Machine-learning estimates, not calculations

compound; symmetry; system; method; remark; result
cubic GaAs; -; Li_i–Y_Ga center; ML-HSE06; -; pairing energy (positive = bound) for Y_Ga^{0} + Li_i^{+1} -> (Y_Ga-Li_i)^{+1} 0.1 eV
baddeleyite-type HfO2; -; complex of a vanadium interstitial defect and a Sc dopant on a Hf site; estimated HSE06; -; pairing energy (positive = bound) for Sc_Hf^{-1} + vanadium_i^{-1} -> (Sc_Hf-vanadium_i)^{-2} 0.04 eV
bixbyite Y2O3; -; Y_O–As_O center; ML-HSE06; shallow levels aren't counted; (+4/+2) defect level above the top of the valence band 2.59 eV
InGaZnO4; P2/m; Mg on In's site next to Y on Ga's site, an ordered alloy; surrogate HSE06; shallow levels aren't counted; acceptor ionization energy (0/-1) 0.57 eV
theta-Al2O3; -; Li_i–V_Al center; ML-HSE06; -; pairing energy (positive = bound) for V_Al^{-2} + Li_i^{+1} -> (V_Al-Li_i)^{-1} 2.66 eV
zinc-blende Si0.5Ge0.5; F-43m, No. 216; complex of a vanadium interstitial defect and an Al dopant on a Ge site, ordered alloy; estimated HSE06; shallow levels aren't counted; donor ionization energy (+1/0) 0.49 eV
CaF2; Fm-3m; Zr on Ca's site next to interstitial Na; surrogate HSE06; -; pairing energy (positive = bound) for Zr_Ca^{+2} + Na_i^{+1} -> (Zr_Ca-Na_i)^{+3} -0.65 eV
4H-SiC; -; N_Si–Ga_Si center; surrogate HSE06; shallow levels aren't counted; (-1/-2) defect level above the top of the valence band 2.99 eV
low quartz (SiO2); -; Fe_i–C_O center; surrogate HSE06; shallow levels aren't counted; (+2/+1) defect level above the top of the valence band 1.28 eV
rutile GeO2; P42/mnm; C on O's site next to a vacancy of Ge; ML-HSE06; shallow levels aren't counted; (-1/-2) defect level above the top of the valence band 2.92 eV
sphalerite ZnSe; -; Mo_Zn–As_Zn center; estimated HSE06; -; pairing energy (positive = bound) for As_Zn^{+1} + Mo_Zn^{+1} -> (As_Zn-Mo_Zn)^{+2} -0.17 eV
tetragonal ZrO2; -; migration of the Si interstitial, charge state 0; estimated r2SCAN; -; migration barrier 1.31 eV